Estimated by a model fitted to DFT

| Crystal | Method | Remark | Work of separation [J/m²] |
|---|---|---|---|
| RbErO2 (0001) (R-3m)/CdS (110) (F-43m) interface | ML-predicted r2SCAN+rVV10 | - | 0.3 |
| TiO2-ended SrTiO3 (001) (cubic perovskite structure) covered by K (110) | ML-predicted r2SCAN+rVV10 | this method failed a lab check: a work of adhesion's change between two substrates | 1.15 |
| R-3m Y2C(0001) on I4/mmm NbPd3(101) | ML-predicted r2SCAN+rVV10 | - | 3.19 |
| P-3m1 MgI2(0001) on P-421m BaSe3(101) | ML-predicted r2SCAN+rVV10 | - | 0.22 |
| Cu2GeTe3 (101) (Imm2)/Ti5Si3 (0001) (P63/mcm) interface | ML-predicted r2SCAN+rVV10 | - | 3.07 |
| ZrGe (001) (Pnma)/SrY2O4 (100) (Pnma) interface | ML-predicted r2SCAN+rVV10 | this method failed a lab check: work of separation | 1.11 |
| Fe3Si (111) (Fm-3m)/TiAl (110) (P4/mmm) interface | ML-predicted r2SCAN+rVV10 | - | 3.54 |
| BaAgP (10-10) (P63/mmc)/InAs (100) (F-43m) interface | ML-predicted r2SCAN+rVV10 | - | 1.13 |
| Pnna BiTaO4(010) on Cm AlGa3N4(010) [wurtzite (11-20)] | ML-predicted r2SCAN+rVV10 | - | 1.34 |
| Fe (111) (Im-3m)/NdMg2 (111) (Fd-3m) interface | ML-predicted r2SCAN+rVV10 | - | 3.04 |
| P63/mmc GaS(0001) on Fdd2 PdF4(100) | ML-predicted r2SCAN+rVV10 | - | 0.54 |
| R-3m KNdTe2(10-14) on Pm-3m Na3OCl(110) | ML-predicted r2SCAN+rVV10 | - | 0.77 |
| Pm-3m ScAl3(110) on Ibam SiSe2(110) | ML-predicted r2SCAN+rVV10 | this method failed a lab check: work of separation | 0.67 |
| YPt3 (111) (Pm-3m)/ZnAl2O4 (111) (Fd-3m) interface | ML-predicted r2SCAN+rVV10 | this method failed a lab check: work of separation | 3.13 |
| V2GaC (0001) (P63/mmc)/LaMg (110) (Pm-3m) interface | ML-predicted r2SCAN+rVV10 | - | 2.92 |
| Ir2P (110) (Fm-3m)/AgCl (110) (Fm-3m) interface | ML-predicted r2SCAN+rVV10 | this method failed a lab check: work of separation | 1.56 |
| P63/mmc ScTe(10-10) on C2/m AlNbO4(001) | ML-predicted r2SCAN+rVV10 | this method failed a lab check: work of separation | 0.22 |
| SnO2 (100) (P42/mnm)/LaSF (001) (P4/nmm) interface | ML-predicted r2SCAN+rVV10 | - | 0.51 |
| Co2FeSi (100) (Fm-3m)/ZnGa2Te4 (100) (I-4) interface | ML-predicted r2SCAN+rVV10 | this method failed a lab check: work of separation | 1.63 |
| P21/m HfS3(001) on P21/m HfSe3(10-1) | ML-predicted r2SCAN+rVV10 | - | 0.32 |
| VTc (111) (Pm-3m)/TiSi2 (010) (Fddd) interface | ML-predicted r2SCAN+rVV10 | - | 4.82 |
| VTc (100) (Pm-3m)/SnSe (111) (Cmcm) interface | ML-predicted r2SCAN+rVV10 | this method failed a lab check: work of separation | 3.17 |
| HfZrO4 (001) (P21) [ferroelectric hafnia (100)]/HfGeO4 (001) (I41/a) interface | ML-predicted r2SCAN+rVV10 | - | 3.11 |
| Zr5Te6 (10-10) (P-3m1)/ThO2 (111) (Fm-3m) interface | ML-predicted r2SCAN+rVV10 | this method failed a lab check: work of separation | 0.83 |
| Ta-ended TaN (10−11) (tungsten carbide structure) covered by Ta (110) | ML-predicted r2SCAN+rVV10 | this method has passed no lab check, and failed one on pairs that react | 4.96 |
| Fd-3m Mg2GeO4(110) on P-62m SrP(10-10) | ML-predicted r2SCAN+rVV10 | - | 2.43 |
| Pnma TiB(101) on Fm-3m Al(100) | ML-predicted r2SCAN+rVV10 | - | 3.5 |
| Pm-3m PdCu3(111) on Fm-3m Au(111) | ML-predicted r2SCAN+rVV10 | - | 2.84 |
| LaMg3 (110) (Fm-3m)/CuGaTe2 (110) (I-42d) interface | ML-predicted r2SCAN+rVV10 | this method failed a lab check: work of separation | 1.39 |
| I4/mcm Nb5Si3(101) on P-31m PbSb2O6(10-11) | ML-predicted r2SCAN+rVV10 | this method failed a lab check: work of separation | 2.91 |
| ZnCr2O4 (100) (Fd-3m)/CuI (100) (F-43m) interface | ML-predicted r2SCAN+rVV10 | - | 0.95 |
| AgGaSe2 (110) (I-42d)/SrMg2Sb2 (0001) (P-3m1) interface | ML-predicted r2SCAN+rVV10 | - | 0.66 |